These calculated values have been blurred a little, so none is exact.

For the binding energy (positive if they attract) (between neutral defects) for a vacancy–carbon defect pair (VO–CO) in alpha-alumina (R$\bar{3}$c), the approximate hybrid DFT (HSE06) value is 1.54 eV.
For MoS2 on Mo0.25W0.75S2 (remark: this method failed a lab check: barrier for holes), the approximate r²SCAN+rVV10 with HSE06 band edges hole barrier from the lower sheet into the upper is about 0.62 eV.
With approximate hybrid DFT (HSE06), the metastable transition level above valence band (-2/-3) for Be on Ga's site next to Ga on Sb's site in zinc-blende GaSb (F-43m) is about 1.0 eV.
[approximate r²SCAN+rVV10 with HSE06 band edges] The hole barrier for tetragonal BaO$_2$(001) contacted by tetragonal ZrH$_2$(112) (remark: this method failed a lab check: a barrier's change between two metals on one substrate) is about 0.77 eV.
Result for Al0.5625Ga0.4375As0.125Sb0.875/In0.625Al0.375As0.625Sb0.375 on InAs(001), approximate HSE06+SOC level, electron barrier from the first layer into the second: -0.67 eV.
In this work, the migration barrier (in all three dimensions) for P migration by the vacancy mechanism in ZnTe (F-43m, zinc-blende, on Te's site, paired with a vacancy of Te, charge +1) at the approximate hybrid DFT (HSE06) level is 2.69 eV.
The unrelaxed work of separation that approximate r²SCAN+rVV10 assigns to 1L HfS$_2$ in contact with Cu(100) is 1.2 J/m².
Modelling molybdenum-vacancy-assisted migration of molybdenum-site silicon in molybdenum (Mo) with approximate DFT (r2SCAN), one finds that the vacancy formation energy is 3.08 eV.
For Sc replacing Ga or In at the interface of In$_{0.5}$Ga$_{0.5}$P grown on GaAs(001) (0.78×10¹⁴ per cm²), the shift of the band offsets (In0.5Ga0.5P less GaAs) at the approximate DFT (r2SCAN) level of theory is 0.0 eV.
